Estimates, from a fitted model

Columns: ML-estimated fundamental gap [eV]; ML-estimated melting point [K]; ML-estimated modulus of rigidity [gigapascals]; ML-estimated bulk modulus [GPa]
CeAs$_{0.15}$P$_{0.85}$O$_{4}$ = 3.99 1834 57 125
MgSc$_{2}$O$_{4}$ (space group Fd$\bar{3}$m, #227) = 5.88 2612 77 165
SrPd2S3 = 1.27 1340 23 64
Ag$_{2}$Sc$_{2}$Y$_{2}$Sr$_{2}$S$_{9}$ = 2.22 1653 34 68
Ti0.06Be3Al2Si5.94O18 = 7.93 1876 76 174
Sr$_{3}$PCl$_{3}$ (space group P$\bar{3}$m1, #164) = 2.93 1487 23 34.4
Ag$_{0.1}$Cs$_{1.9}$CO$_{3}$ = 3.86 917 9 26.8
W$_{3}$Cs$_{3}$NO$_{13}$ = 3.28 964 18 43.4
Ce$_{0.03}$La$_{0.97}$Os$_{2}$PdH$_{7}$ = 1.77 1073 41 79
EuBe0.02Mg1.98Bi2 = 0.27 1247 23 34.7
lithium cadmium antimonide LiCdSb = 0.62 966 24 41.4
Ge$_{0.72}$Sn$_{0.28}$Sb$_{2}$Te$_{4}$ = 0.38 796 19 34.1
Ca6Cd3MoAs8 = 0.79 1455 31 53
gadolinium bismuth indium sulfide Gd$_{0.8}$Bi$_{0.2}$In$_{3}$S$_{6}$ = 1.33 1316 28 65
RbCd4In5S12 = 2.34 1222 19 47.2
MgSe$_{0.92}$O$_{0.08}$ (space group F$\bar{4}$3m, #216) = 4.23 1743 31 63
lutetium praseodymium vanadium oxide Lu$_{0.93}$Pr$_{0.07}$VO$_{4}$ = 3.70 2034 54 141
Sb2Te2.05S0.95 = 0.40 872 20 41.6
In0.94B0.06P = 1.35 1228 35 73
NaCu3S2 = 1.41 1107 21 55
europium niobium bismuth sulfide EuNb$_{2}$BiS$_{8}$ = 1.07 1319 25 54
Cs$_{2}$CdGe$_{2.4}$Zr$_{0.6}$Se$_{8}$ (space group P2$_{1}$2$_{1}$2$_{1}$, #19) = 2.01 999 11 19.0
CuIn0.46Al0.54S2 = 2.32 1434 30 82
CsB$_{3}$Sb$_{2}$Se$_{10}$ = 1.91 817 10 17.6